Surrogate-model predictions

In4Sn3O12(001) with a Ru5Si3(100) overlayer was studied in surrogate r²SCAN+rVV10 (remark: this method failed a lab check: work of separation), where its separation work equals 2.6 J/m².
MgO2H2(0001) with a K2Te(110) overlayer was studied in surrogate r²SCAN+rVV10, where its separation work equals 0.3 J/m².